Estimates for ideal, clean interfaces

## AlGaAs2(112) [zincblende (110)] covered by IrO2(100)
ML-predicted r²SCAN+rVV10 results
remark: this method failed a lab check: work of separation
work of separation: 2.1 J/m²